Rough figures, taken from calculations and perturbed at random

crystal, system, theory, binding energy of the complex (> 0 is attractive) for neutral defects [eV]
ferroelectric orthorhombic HfO2, H_i–La_Hf center, approximate HSE06, 4.45